According to ML-DFT-r2SCAN, RbBa2CaHf3NbO12 in P1 (temperature: 300) has a mean lattice thermal conductivity with one isotope of each element at 300 K by the Boltzmann equation in r2SCAN of 1.8 W/(m K).
According to ML-DFT-r2SCAN, orthorhombic SnSrNa9BaSe4S4 in No. 38 has a bulk modulus of 31 GPa.
According to ML-DFT-r2SCAN, cubic PtMoCr4Zn13Al3 in No. 216 has a predicted band gap of 0.0 eV.
At the ML model of the study of adsorption in HSE06+D4 (starting from r2SCAN's structures) level, the (100) surface of CaPd2In3 in Fd-3m shows an adsorption energy of O by HSE06+D4 of -0.6 eV.
At the ML-r2SCAN+rVV10 level, AlGaTe5Se2 in P21 shows a hole mass of 0.9 m_e.
According to ML-r2SCAN with HSE06 band edges, an oxygen substitutional on phosphorus in cobalt triphosphide skutterudite (in the growth limit that most favours this defect) (remark: further charges may be stable) has a formation energy with Fermi level in mid gap of 2.2 eV.
At the ML-HSE06+SOC level, the interface of In0.0625Al0.9375As0.5625P0.4375 with Al0.0625Ga0.9375As0.875Sb0.125, pseudomorphic on In0.375Ga0.625As(001) (remark: this method failed a lab check) shows a hole barrier from the first layer into the second of -0.7 eV.
At the ML-r2SCAN+rVV10 level, beryllium (0001)/Zr-terminated zirconium tin carbide (0001) (211 MAX structure) (remark: this method failed a lab check) shows a work of separation of 4.0 J/m².
According to ML-r2SCAN+rVV10 with HSE06 band edges, Cmc21 Cs2S3(010) on R3c Ag3AsS3(11-20) has a valence offset (film less substrate) of -0.4 eV.
According to ML-r2SCAN+rVV10, cubic Cd3SbBr3 in No. 221 has a hole mass of 0.4 m_e.
According to ML-r2SCAN+rVV10, K2Pt (111) [Fm-3m] on top of aluminum arsenide (110) [F-43m] (remark: this method failed a lab check) has a work of separation of 0.3 J/m².
According to ML-DFT-r2SCAN, orthorhombic TaTi3SiB7 in No. 63 has a predicted band gap of 0.0 eV.
According to ML-DFT-r2SCAN, NaLaTe2 in P21/m has a predicted band gap of 1.7 eV.
At the ML-r2SCAN+rVV10 level, amorphous Ge5S69Te26 (remark: a learned potential made the glass) shows a density of 3.3 g/cm³.
At the ML-DFT-r2SCAN level, monoclinic ZnBa2F8 in No. 12 shows a hole mass of 7 m_e.
According to ML-r2SCAN+rVV10 with HSE06 band edges, LaMg (100) [Pm-3m] on a bismuth metasilicate (100) [Cmc21] substrate (remark: this method failed a lab check) has an electron barrier of 1.0 eV.